formula; symmetry; functional; estimated band gap [eV]
Mo4PdAu; P2/m; ML-r2SCAN meta-GGA; 0.00